Estimates, from a fitted model

compound | ML-estimated highest optical phonon frequency [cm^-1]
NaPdC2 2000
Zr0.98Lu0.02O1.97 740
Sb2S0.09Se2.91 240
KN8 2200
Sr2CoSbO6 (Fm-3m) 760
Sc3Zn3GaCu6O15 690
HoInS3 340
SmAuO3 (Pbcm) 650
Zn2Sb4Au2O11 710
Ba2ErVO6 830
KNiC2 (P42/mmc) 1900
AgO2 730
Sr2RhFeS5 380
Sr3Tm4O9 680
Na3VO8 930
O8P2SrZr 1200